Output of a DFT surrogate (not calculations).

ML-r2SCAN+rVV10 gives La(111) on TiO2(110) (rutile structure) (remark: this method failed a lab check) a reversible work per unit area to separate the interface into two free surfaces of 3.09 J/m².
ML-r2SCAN+rVV10 with HSE06 band edges gives the Ti2CCl2/HfS2 monolayer junction (remark: this method failed a lab check) a Φ_Bn of 0.25 eV.
ML-r²SCAN predicts that Si solute in hcp Co at 900 K has a ΔG_seg (bulk → GB) of -0.25 eV.
ML-r2SCAN+rVV10 gives the (100) surface of BiMgSc2O6 [Fdd2] an E_vac − E_VBM of 5.48 eV.
ML-r2SCAN+rVV10 predicts that C9H16DyLiO9 [P-1] has a m_e* of 6.6 mₑ.
ML-r²SCAN predicts that Li2BaPt [Pmmn] has a ħω_p of 2.22 eV.
ML-r2SCAN with HSE06 band edges predicts that the Al(Zn) defect in Zn3BeSe4 [P-43m] (growth conditions giving the lowest defect formation energy) (remark: further charges may be stable) has a midgap formation energy of -0.02 eV.
ML-HSE predicts that NbGaSNCl6 [C2/c] has an estimated band gap of 2.78 eV.